tetragonal Ni2Ru2La (I4/mmm) was studied in ML-r²SCAN, where its ρ(300 K) equals 42.5 uOhm cm.